Estimates for ideal, clean interfaces

- Fm-3m Co2MnGe(100) on Pm-3m VRh3(100): ML-r2SCAN+rVV10 work of interfacial separation 5.03 J/m^2
- Pm-3m TiIr3(110) on Pnma Nb2C(011): ML-r2SCAN+rVV10 work of interfacial separation 4.18 J/m^2
- hexagonal ScB2(0001) on monoclinic Nb6C5(11-1): ML-r2SCAN+rVV10 work of interfacial separation 4.65 J/m^2
- P63mc CuI(11-20) on P3121 GeO2(10-11): ML-r2SCAN+rVV10 work of interfacial separation 0.35 J/m^2
- R-3m Bi2Te3(0001) on Fm-3m KH(110): ML-r2SCAN+rVV10 work of interfacial separation 0.31 J/m^2
- I4/mmm TiH2(101) on F-43m GaP(110): ML-r2SCAN+rVV10 (remark: this method failed a lab check: work of separation) work of interfacial separation 1.15 J/m^2
- cubic Na(110) on orthorhombic Ba2In2O5(100): ML-r2SCAN+rVV10 (remark: this method failed a lab check: work of separation) work of interfacial separation 2.18 J/m^2
- tetragonal CuAl2(110) on cubic CaSe(100): ML-r2SCAN+rVV10 (remark: this method failed a lab check: work of separation) work of interfacial separation 0.79 J/m^2
- orthorhombic ScGe(111) on cubic Cu3Au(100): ML-r2SCAN+rVV10 work of interfacial separation 2.68 J/m^2
- cubic PrCd(100) on cubic PbTiO3(110): ML-r2SCAN+rVV10 (remark: this method failed a lab check: work of separation) work of interfacial separation 2.85 J/m^2
- tetragonal Sr2Nb5O9(001) on cubic ScNi2(100): ML-r2SCAN+rVV10 work of interfacial separation 2.71 J/m^2
- cubic TmMg(100) on cubic Fe3Al(100): ML-r2SCAN+rVV10 work of interfacial separation 3.14 J/m^2
- hexagonal Cd(0001) on cubic SrCl2(110): ML-r2SCAN+rVV10 (remark: this method failed a lab check: work of separation) work of interfacial separation 0.34 J/m^2
- hexagonal Ti3Al(0001) on cubic MgTe2(100): ML-r2SCAN+rVV10 (remark: this method failed a lab check: work of separation) work of interfacial separation 2.2 J/m^2
- hexagonal Os(0001) on cubic Cu3Au(111): ML-r2SCAN+rVV10 work of interfacial separation 4.21 J/m^2
- cubic LuPd(110) on tetragonal Pt2Si(101): ML-r2SCAN+rVV10 work of interfacial separation 3.23 J/m^2
- cubic TiC(100) on cubic ZnTe(100): ML-r2SCAN+rVV10 (remark: this method failed a lab check: work of separation) work of interfacial separation 0.94 J/m^2
- hexagonal WC(10-10) on trigonal PtTe2(0001): ML-r2SCAN+rVV10 work of interfacial separation 1.04 J/m^2
- Cmcm NiB(010) on Pa-3 PdAs2(110): ML-r2SCAN+rVV10 work of interfacial separation 1.74 J/m^2
- cubic BaTe(100) on rhombohedral CaCN2(01-12): ML-r2SCAN+rVV10 work of interfacial separation 0.44 J/m^2
- cubic Nb3Au(110) on cubic NdZn(110): ML-r2SCAN+rVV10 work of interfacial separation 3.22 J/m^2
- cubic ZrC(100) on orthorhombic P(010): ML-r2SCAN+rVV10 (remark: this method failed a lab check: work of separation) work of interfacial separation 0.71 J/m^2
- cubic Au(110) on monoclinic Ga2O3(100): ML-r2SCAN+rVV10 (remark: this method failed a lab check: work of separation) work of interfacial separation 0.75 J/m^2
- cubic Al(110) on monoclinic LaNbO4(110): ML-r2SCAN+rVV10 (remark: this method failed a lab check: work of separation) work of interfacial separation 0.82 J/m^2
- cubic Fe(100) on trigonal Pr2O2Se(01-11): ML-r2SCAN+rVV10 (remark: this method failed a lab check: work of separation) work of interfacial separation 1.67 J/m^2
- orthorhombic PdGe(011) on cubic RbI(100): ML-r2SCAN+rVV10 (remark: this method failed a lab check: work of separation) work of interfacial separation 0.35 J/m^2
- tetragonal TaRu(111) on hexagonal MoS2(0001): ML-r2SCAN+rVV10 (remark: this method failed a lab check: work of separation) work of interfacial separation 1.49 J/m^2
- orthorhombic CaZrO3(010) on rhombohedral CaCN2(11-20): ML-r2SCAN+rVV10 work of interfacial separation 1.06 J/m^2
- Pnnm PtGe2(110) on Pm-3m TbZn(100): ML-r2SCAN+rVV10 work of interfacial separation 2.93 J/m^2
- Zr(0001) in contact with Mo2C(101) (ζ-Fe2N structure): ML-r2SCAN+rVV10 (remark: this method has passed no lab check, and failed one on pairs that react) work of separation (WoS) 4.65 J/m^2
- cubic LaSn3(100) on cubic TmIn3(110): ML-r2SCAN+rVV10 work of interfacial separation 1.65 J/m^2
- tetragonal ScVO4(100) on cubic TbNiSb(110): ML-r2SCAN+rVV10 work of interfacial separation 1.57 J/m^2